Task: estimate the ML-r²SCAN with hybrid band edges result for a GaN channel with an a-P0.9La0.1O2.4 dielectric (remark: a learned potential made the glass; this method failed a lab check).
Answer: electron barrier 4.88 eV

Task: estimate the ML-r²SCAN+rVV10 result for Al1 Ir2 Mo13 Nb4 [Pmm2, #25].
Answer: shear modulus 119 GPa

Task: estimate the ML-r²SCAN+rVV10 with HSE06 band edges result for ZrS3 monolayer contacted by Ca2N (remark: this method failed a lab check).
Answer: electron barrier 0.19 eV

Task: estimate the ML-r²SCAN result for In and Y on each other's sites in LaYInAl [P4mm] (charge: 0).
Answer: energy to exchange two nearby atoms 1.23 eV

Task: estimate the ML-r²SCAN+rVV10 result for bilayer Mg2Al2Te5 (remark: this method failed a lab check).
Answer: work of separation 0.227 J/m²

Task: estimate the ML-r²SCANh result for Cs3AlTi2O7 [C2/c].
Answer: formation energy -2.87 eV/atom

Task: estimate the ML-r²SCAN with HSE06 band edges result for a silicon-on-arsenic substitution in KAsF6 (potassium hexafluoroarsenate) [R-3m, #166] (remark: further charges may be stable).
Answer: transition level above valence band (0/-1) 3.73 eV

Q: What does ML-r²SCAN and r²SCAN+rVV10 give for Cl2 H3 Rb5 [C2/m, #12]?
A: The electronic permittivity is 2.42.

Task: estimate the ML-r²SCAN with hybrid band edges result for a GaN channel with an a-Er0.7Ta0.3O1.8 dielectric (remark: a learned potential made the glass; this method failed a lab check; 4f levels left out).
Answer: electron barrier 1.63 eV

Task: estimate the ML-r²SCAN+rVV10 with HSE06 band edges result for RbCl(100) [Fm-3m] covered by MoSi2(110) [I4/mmm] (remark: this method failed a lab check).
Answer: electron barrier 2.16 eV

Task: estimate the ML-r²SCAN+rVV10 result for Au1 Bi2 Cs3 K2 [C2221, #20].
Answer: bulk modulus 13.5 GPa

Q: What does ML-r²SCAN with HSE06 band edges give for the TiSb/Si(111) contact, with segregated Pt (remark: this method failed a lab check)?
A: The electron barrier is 0.40 eV.